Surrogate-model predictions for real and hypothetical materials.

ML-r2SCAN+U run on triclinic CrZn₃Mn₂Sb₈O₂₆(001) (P1̄, #2) finished: VBM depth below vacuum = 5.79 eV
ML-r2SCAN+rVV10 run on LaSm3Y4Ag8O16 (Cc), (010) surface (remark: 4f levels left out) finished: VBM depth below vacuum = 4.88 eV
ML-r2SCAN run on orthorhombic NaClO₂(130) (Imm2, #44) finished: VBM depth below vacuum = 5.77 eV
ML-r2SCAN+rVV10 run on MgCd2Se2S (Cmc21), (110) surface finished: VBM depth below vacuum = 6.43 eV
ML-r2SCAN+U+rVV10 run on hexagonal Hf₂As₂S₇N₂O₇(101̄0) (P6₃/mmc, #194) finished: VBM depth below vacuum = 6.27 eV
ML-r2SCAN run on orthorhombic MoSO₆(101) (Imma, #74) finished: VBM depth below vacuum = 8.62 eV
ML-r2SCAN+U run on triclinic Mn₂Hf₃Li₂K₂O₁₀(100) (P1̄, #2) finished: VBM depth below vacuum = 2.69 eV
ML-r2SCAN run on trigonal ordered Ge₀.₁₂₅Si₀.₈₇₅C(0001) (P3m1, #156) finished: VBM depth below vacuum = 5.25 eV
ML-r2SCAN run on trigonal barium metaantimonate (BaSb₂O₆) (P3̄1m, #162), (0001) facet finished: VBM depth below vacuum = 4.63 eV
ML-r2SCAN+rVV10 run on monoclinic TiAgRbTe₃(101̄) (P2₁/m, #11) finished: VBM depth below vacuum = 2.91 eV
ML-r2SCAN run on rhombohedral BeZn₃S₄(112̄0) (R3m, #160) finished: VBM depth below vacuum = 6.36 eV
ML-r2SCAN run on orthorhombic Ni₃Ca₄O₈(010) (Cmmm, #65) finished: VBM depth below vacuum = 3.77 eV
ML-r2SCAN+rVV10 run on BiP2O6F (P21/c), (100) surface finished: VBM depth below vacuum = 8.04 eV
ML-r2SCAN run on orthorhombic Zr₃Ca₈Sb₄O₂₄(010) (Cmmm, #65) finished: VBM depth below vacuum = 5.77 eV
ML-r2SCAN+U run on monoclinic Co₆As₈S₃O₂₉(011) (P2₁/c, #14) finished: VBM depth below vacuum = 6.92 eV
ML-r2SCAN+rVV10 run on Ge(SO3)2 (P-3), (0001) surface finished: VBM depth below vacuum = 7.00 eV
ML-r2SCAN+rVV10 run on tetragonal AlZnBiS₄(110) (P4/nnc, #126) finished: VBM depth below vacuum = 5.64 eV
ML-r2SCAN run on cubic Hf₄Pd₃SrO₁₂(110) (Im3̄, #204) finished: VBM depth below vacuum = 5.25 eV
ML-r2SCAN+rVV10 run on K2Ba4Ti5O14Cl2 (Fmm2), (100) surface finished: VBM depth below vacuum = 6.31 eV
ML-r2SCAN+rVV10 run on Sr4LaPSe4 (I4/m), (121) surface finished: VBM depth below vacuum = 3.89 eV
ML-r2SCAN run on rhombohedral Ga₂In₅YN₈(101̄4) (R3̄m, #166) finished: VBM depth below vacuum = 4.48 eV
ML-r2SCAN run on hexagonal FeCa₆N₅(101̄0) (P6₃/mcm, #193) finished: VBM depth below vacuum = 2.29 eV
ML-r2SCAN+rVV10 run on triclinic Bi₂ReAl₉O₁₈(010) (P1̄, #2) finished: VBM depth below vacuum = 4.07 eV
ML-r2SCAN+rVV10 run on orthorhombic SrRbBr₃(131) (Cmcm, #63) finished: VBM depth below vacuum = 6.40 eV
ML-r2SCAN run on orthorhombic tin(IV) nitride (Sn₃N₄) (Cmcm, #63), (001) facet finished: VBM depth below vacuum = 5.65 eV
ML-r2SCAN run on monoclinic C₂H₄B₂O₂(001) (C2/c, #15) finished: VBM depth below vacuum = 5.94 eV
ML-r2SCAN run on rhombohedral RbMgSc₃F₁₂(0001) (R3̄, #148) finished: VBM depth below vacuum = 8.48 eV
ML-r2SCAN+rVV10 run on orthorhombic MgKSe₄(100) (P2₁2₁2₁, #19) finished: VBM depth below vacuum = 4.72 eV
ML-r2SCAN+rVV10 run on TlIn7Te8Se4 (P1), (001) surface finished: VBM depth below vacuum = 5.54 eV
ML-r2SCAN+rVV10 run on LiAg3S2 (C2/m), (001) surface finished: VBM depth below vacuum = 4.85 eV
ML-r2SCAN+rVV10 run on tetragonal Mg₂GeTe₄(211) (I4̄, #82) finished: VBM depth below vacuum = 5.42 eV
ML-r2SCAN run on rhombohedral InHg₇K₃As₆Sb₁₀(101̄0) (R3c, #161) finished: VBM depth below vacuum = 4.21 eV